Surrogate-model predictions

Task: estimate the ML-predicted r²SCAN result for Mn migration by the vacancy mechanism in SiC (P63mc) (4H, on Si's site, paired with a vacancy of Si, charge -2).
Answer: migration barrier 3.48 eV